- ordered Mg<sub>0.5</sub>Cd<sub>0.5</sub>Ni<sub>3</sub>O<sub>7</sub> in R-3: ML-r2SCAN+U position of the strongest infrared absorption band 590 1/cm